These calculated values have been blurred a little, so none is exact

crystal	system	functional	remark	thermodynamic charge transition level (0/-1) from the valence band [eV]
monoclinic HfO2	Ti on Hf's site next to interstitial F	approximate HSE06	the host may rearrange around Ti_Hf–F_i(0); Ti_Hf–F_i can rearrange into a lower defect	1.05